Calculated results with some random noise added

rutile GeO2 (P42/mnm), aluminum on the germanium site next to a V_O vacancy | approximate HSE06 | binding energy of the pair in charge state +1 0.4 eV
3C-SiC, N_C-O_C complex | approximate HSE06 | fixed-charge binding energy (q = +3) -0.92 eV
zinc-blende ZnSe, complex of N at a site normally held by Se and the Li_Zn substitutional defect at nearest-neighbour separation | approximate HSE06 | neutral binding energy 0.56 eV
α-Al2O3 (R-3c), La_Al-La_Al pair | approximate HSE06 | binding energy (positive if they attract) (La_Al(0) + La_Al(0) → La_Al–La_Al(0)) 0.33 eV
bulk hexagonal BN, nearest-neighbour configuration of the H_i defect and B substituting for N | approximate HSE06 | complex binding energy for total charge -1 2.41 eV
cubic diamond (C), complex of S at a site normally held by C and a single C interstitial at nearest-neighbour separation | approximate HSE06 (remark: the host may rearrange around S_C–C_i(0)) | binding energy (Fermi level at mid-gap) 4.73 eV
silicon, Bi_Si substitution paired with an extra, interstitial carbon atom | approximate HSE06 (remark: the host may rearrange around Bi_Si–C_i(0)) | binding energy for all-neutral constituents 0.99 eV
wurtzite AlN, Y-on-Al substitution adjacent to a single C atom replacing N | approximate HSE06 | complex binding energy for total charge +3 1.48 eV